Estimates, from a fitted model

VMnB; ML-estimated elastic constant c11; 420 GPa